Surrogate-model predictions

Compound & Method & Remark & Result \\
\hline
P4/mbm V3B2(110) on Im-3m V(110) & ML-estimated r2SCAN+rVV10 & - & work of interfacial separation 7.49 J/m2 \\
Cr(110) on NaTaO3(120) (orthorhombic perovskite structure) & ML-estimated r2SCAN+rVV10 & this method failed a lab check: a work of adhesion's change between two substrates & work of separation (WoS) 1.49 J/m2 \\
Fm-3m Co2FeGa(111) on Fm-3m ScSb(100) & ML-estimated r2SCAN+rVV10 & - & work of interfacial separation 2.57 J/m2 \\
RuP2(010)/Si(111) & ML-estimated r2SCAN+rVV10 & - & work of interfacial separation 2.36 J/m2 \\
NiMnSb(100)/rhombohedral GeTe(11-20) & ML-estimated r2SCAN+rVV10 & this method failed a lab check: work of separation & work of interfacial separation 1.86 J/m2 \\
Al(110)/ZnGa2O4(100) & ML-estimated r2SCAN+rVV10 & this method failed a lab check: work of separation & work of interfacial separation 2.39 J/m2 \\
Pm-3n Nb3Pt(100) on P2/c Lu2WO6(101) & ML-estimated r2SCAN+rVV10 & this method failed a lab check: work of separation & work of interfacial separation 2.63 J/m2 \\
Ni3C(10-14)/HoRh(100) & ML-estimated r2SCAN+rVV10 & - & work of interfacial separation 4.2 J/m2 \\
Pm-3m CoAl(111) on Pm-3m RbAu(110) & ML-estimated r2SCAN+rVV10 & this method failed a lab check: work of separation & work of interfacial separation 1.67 J/m2 \\
VTc(110)/MoC(10-10) & ML-estimated r2SCAN+rVV10 & - & work of interfacial separation 6.09 J/m2 \\
LiTl(110)/SrIn2O4(001) & ML-estimated r2SCAN+rVV10 & this method failed a lab check: work of separation & work of interfacial separation 1.32 J/m2 \\
tetragonal MoO2(100)/TiAl3(112) & ML-estimated r2SCAN+rVV10 & - & work of interfacial separation 2.65 J/m2 \\
SrGa4(101)/Al(110) & ML-estimated r2SCAN+rVV10 & - & work of interfacial separation 1.52 J/m2 \\
NbSi2(0001) covered by Mg(0001) & ML-estimated r2SCAN+rVV10 & this method has passed no lab check, and failed one on pairs that react & work of separation (WoS) 2.07 J/m2 \\
AlB2(0001)/RbHoO2(0001) & ML-estimated r2SCAN+rVV10 & this method failed a lab check: work of separation & work of interfacial separation 0.49 J/m2 \\
TiSi2(021) [Cmcm]/GeSb2Te4(0001) & ML-estimated r2SCAN+rVV10 & this method failed a lab check: work of separation & work of interfacial separation 0.52 J/m2 \\
V2AlC(0001)/Li3As(0001) & ML-estimated r2SCAN+rVV10 & this method failed a lab check: work of separation & work of interfacial separation 1.76 J/m2 \\
Ta2B(001)/BaNb4O6(100) & ML-estimated r2SCAN+rVV10 & - & work of interfacial separation 4.34 J/m2 \\
P21/m TiS3(001) on C2/c LaNbO4(110) & ML-estimated r2SCAN+rVV10 & - & work of interfacial separation 0.46 J/m2 \\
NbIr3(110)/Ca3WO6(001) & ML-estimated r2SCAN+rVV10 & this method failed a lab check: work of separation & work of interfacial separation 2.16 J/m2 \\
Fd-3m LaNi2(100) on I4/mcm Ba3TiS5(001) & ML-estimated r2SCAN+rVV10 & this method failed a lab check: work of separation & work of interfacial separation 1.03 J/m2 \\
F-43m InP(100) on Pnnm FeSe2(101) & ML-estimated r2SCAN+rVV10 & - & work of interfacial separation 1.11 J/m2 \\
HoHg(100)/Tm(10-11) & ML-estimated r2SCAN+rVV10 & - & work of interfacial separation 2.58 J/m2 \\
Nb4O5(100)/CuBr(110) & ML-estimated r2SCAN+rVV10 & this method failed a lab check: work of separation & work of interfacial separation 1.75 J/m2 \\
MgPd(110)/Ti2O(10-10) & ML-estimated r2SCAN+rVV10 & - & work of interfacial separation 3.17 J/m2 \\
LaSn3(111)/CaF2(111) & ML-estimated r2SCAN+rVV10 & this method failed a lab check: work of separation & work of interfacial separation 0.48 J/m2 \\
HfTe2(0001)/TaSi2(0001) & ML-estimated r2SCAN+rVV10 & - & work of interfacial separation 0.85 J/m2 \\
R-3c LaCuO3(01-12) on Cmc21 Bi2GeO5(110) & ML-estimated r2SCAN+rVV10 & this method failed a lab check: work of separation & work of interfacial separation 1.1 J/m2 \\
Cs2S(100)/ZnSnF6(01-12) & ML-estimated r2SCAN+rVV10 & - & work of interfacial separation 0.66 J/m2 \\
P63/mmc Cd(0001) on Fd-3m YPt2(110) & ML-estimated r2SCAN+rVV10 & - & work of interfacial separation 2.34 J/m2 \\
PdAs2(100)/cubic CdS(110) & ML-estimated r2SCAN+rVV10 & this method failed a lab check: work of separation & work of interfacial separation 0.84 J/m2 \\
Pm-3m TmAu(100) on Pm-3m NbIr3(100) & ML-estimated r2SCAN+rVV10 & - & work of interfacial separation 4.51 J/m2 \\